ML-HSE06 predicts that Ba2ScO3Cl (P-3m1, trigonal) has an ion-clamped dielectric constant of 3.6.